Surrogate-model predictions

Si in Fd-3m, Fe in interstitial configuration [+2], diamond-cubic; ML-r2SCAN; diffusion barrier: 0.72 eV
polar orthorhombic HfO2, one Hf atom in place of a host O atom and the Ba_Hf substitutional defect on neighbouring sites; ML-predicted HSE06; E_B (neutral): 6.51 eV
zircon-type HfSiO4, Ge on Hf's site next to N on O's site; ML-estimated HSE06; neutral complex dissociation energy: 0.64 eV
4H-SiC, beryllium substituting for silicon next to an extra, interstitial sodium atom; ML-predicted HSE06 (remark: shallow levels aren't counted); ε(0/-1) − E_V: 0.55 eV
α-quartz GeO2, Ga substituting for O next to an extra, interstitial H atom; ML-HSE06; energy gain upon Ga_O(0) + H_i(+1) → Ga_O–H_i(+1): 0.98 eV
HfZrO4 in Pc, lithium replacing a zirconium atom next to a P_Hf substitution, an ordered alloy; ML-estimated HSE06 (remark: shallow levels aren't counted); transition level above valence band (+1/0): 1 eV
zinc-blende InP, Mn_In + V_In complex [-3]; ML-predicted r2SCAN; diffusion barrier: 1.65 eV
InGaZnO4 in P2/m, Ca in interstitial configuration in charge state +2, ordered crystalline; surrogate r2SCAN; migration energy: 1.08 eV
monoclinic ZrO2, As_Zr-Ge_Zr complex; ML-HSE06 (remark: shallow levels aren't counted); transition level above valence band (-3/-5): 4.88 eV
α-Al2O3 in R-3c, complex of a Br atom occupying an O site and a H interstitial; ML-HSE06; binding energy (attraction positive) for Br_O(-1) + H_i(-1) → Br_O–H_i(-2): 0.09 eV
B4 ZnO, Hf on Zn's site next to interstitial Fe; surrogate HSE06 (remark: shallow levels aren't counted); transition level above valence band (+2/+1): 2.47 eV
anatase (TiO2), substitutional Sn on the Ti site next to the S_O substitutional defect; ML-predicted HSE06; charge-conserving binding energy for S_O(+8) + Sn_Ti(0) → S_O–Sn_Ti(+8): -0.15 eV